Machine-learning estimates, not calculations

low quartz (SiO2), nearest-neighbor pair of interstitial F and a S_O substitution by ML-estimated HSE06 => reaction energy gain for S_O(+1) + F_i(+1) → S_O–F_i(+2) 2.76 eV
monoclinic HfO2, aluminum atom occupying a hafnium site next to a Cu_i interstitial by estimated HSE06 => binding energy when E_F lies at the host's own trapped hole's level 0.65 eV
hexagonal La2O3, Mn_La-Sn_La pair by surrogate HSE06 => energy lowering upon pairing, Mn_La(-2) + Sn_La(-1) → Mn_La–Sn_La(-3) 0.21 eV
litharge-type SnO, Be interstitial paired with substitutional Ge on the Sn site at nearest-neighbour distance by ML-predicted HSE06 => binding energy, neutral complex from neutral partners 0.21 eV
4H-SiC (P63mc), one Cr atom in place of a host Si atom as a nearest neighbour of P occupying one C site by estimated HSE06 => binding energy (positive if they attract) (Cr_Si(-1) + P_C(+1) → Cr_Si–P_C(0)) 1.04 eV
HfZrO4 (Pc), Se_O substitutional defect adjacent to one Re atom in place of a host Hf atom, an ordered alloy by ML-predicted HSE06 => energy gain upon Re_Hf(-3) + Se_O(0) → Re_Hf–Se_O(-3) 1.13 eV
diamond cubic Si, first-neighbour pair formed by a single N interstitial and the Pd-on-Si substitution by surrogate HSE06 => binding energy of the complex formed via Pd_Si(0) + N_i(0) → Pd_Si–N_i(0) 1.4 eV
wurtzite AlN, complex of a S dopant on a N site and the vanadium interstitial by surrogate hybrid DFT (HSE06) => E_bind for S(N)^{+1} + vanadium(i)^{+2} → (S(N)-vanadium(i))^{+3} (energy released on pairing) -1.19 eV
2H-MoS2 (P63/mmc), N on S's site next to interstitial Li by ML-HSE06 => binding energy associated with N_S(-1) + Li_i(+1) → N_S–Li_i(0) 0.88 eV
zinc-blende GaAs, Ga replacing an As atom beside a C atom occupying an As site by ML-predicted HSE06 => binding energy of the pair in charge state 0 0.48 eV
zinc-blende InP (F-43m), Lu on In's site next to interstitial vanadium (V, which isn't a vacancy) by ML-predicted HSE06 hybrid DFT => E_bind (isolated defects minus complex) for (Lu(In)–vanadium(i))^0 from Lu(In)^0 + vanadium(i)^0 0.21 eV
orthorhombic Si2N2O, 1NN complex of Be at an interstitial site with an interstitial C atom by ML-HSE06 => pair binding energy at total charge +1 3.28 eV
zinc-blende ZnTe, Si_Zn-H_i complex by ML-estimated HSE06 => reaction energy gain for Si_Zn(+2) + H_i(-1) → Si_Zn–H_i(+1) 1.47 eV
cubic Sc2O3 (Ia-3), nearest-neighbor pair of a Cl atom at an interstitial site and a N_O substitution by ML-HSE06 => pair binding energy for a Fermi level at the conduction band's bottom 0.05 eV
zinc-blende GaP, O in place of one P atom paired with a Cl_i interstitial by ML-predicted HSE06 => energy gain upon O_P(+1) + Cl_i(-1) → O_P–Cl_i(0) 1.91 eV
monoclinic Ga2O3, Na_i defect paired with substitutional F on the O site at nearest-neighbour distance by surrogate HSE06 => binding energy (positive if they attract) (F_O(+1) + Na_i(+1) → F_O–Na_i(+2)) -0.38 eV
fluorite CaF2, Lu on Ca's site next to Ta on Ca's site by ML-HSE06 => binding energy (positive if they attract) (Lu_Ca(0) + Ta_Ca(-1) → Lu_Ca–Ta_Ca(-1)) 1.18 eV
wurtzite BeO, substitutional rhenium on the beryllium sublattice next to an extra, interstitial iron atom by estimated HSE06 => E_B (neutral) 1.59 eV
SiGe, ordered as zinc blende (the real alloy is random), Ge vacancy and Sr occupying one Ge site on neighbouring sites by ML-predicted HSE06 => binding energy associated with Sr_Ge(+1) + v_Ge(0) → Sr_Ge–v_Ge(+1) 2.13 eV
wurtzite GaN, In_Ga-C_i complex by ML-HSE06 => binding energy associated with In_Ga(0) + C_i(+1) → In_Ga–C_i(+1) 0.02 eV
rhombohedral LaAlO3 (R-3c), Ga_La-C_i pair by ML-estimated HSE06 => reaction energy gain for Ga_La(0) + C_i(-1) → Ga_La–C_i(-1) 1.59 eV
monoclinic ZrO2, complex of Al on the Zr site and an extra, interstitial Cu atom by estimated HSE06 => charge-neutral pair binding energy 4.8 eV
zincite (ZnO), complex of substitutional carbon on the zinc sublattice and the zinc vacancy by ML-estimated HSE06 => binding energy (positive if they attract) (C_Zn(+2) + v_Zn(-2) → C_Zn–v_Zn(0)) 2.7 eV
bixbyite In2O3 (Ia-3), one Nb atom in place of a host In atom directly beside a single Ca atom replacing In by estimated HSE06 => binding energy (positive if they attract) (Ca_In(0) + Nb_In(+2) → Ca_In–Nb_In(+2)) 0.43 eV